These calculated values have been blurred a little, so none is exact.

Evaluating the binding energy Eb (isolated defects minus complex) for neutral defects for lithium on the gallium site next to zinc on the gallium site in β-gallia with approximate DFT-HSE06 gives 0.93 eV.
Result for the platinum–vacancy pair moving on the aluminum sublattice in fcc aluminium, approximate DFT-r2SCAN level, vacancy formation energy (Evf): 1.3 eV.
Property: E_seg at the most stable site; system: C in Au at 500 K; approximate DFT-r2SCAN value: -0.63 eV.
Q: What is the approximate r2SCAN (Ansatz, unrelaxed) ΦBn shift for the B-on-Si defect in atomic layer 3 (site 1, next to 4 Si atoms) of the Si/amorphous Ti0.50Si0.50 junction, sample 21? A: 0.62 eV.
The impurity segregation energy (interface minus bulk GaP) obtained with approximate DFT-r2SCAN for Cu as an interstitial at the interface of GaP on Si(001) (0.84×10¹⁴ per cm²) is about -0.85 eV.
Estimated hole barrier height for Ti5Si3 on Ga2AsSb(110) (remark: this method failed a lab check: a barrier's change between two contacts on one III–V crystal; this method failed a lab check: a barrier's change between two nitrides or other such compounds on Si or Ge) (approximate r2SCAN with HSE06 band edges): about 0.83 eV.
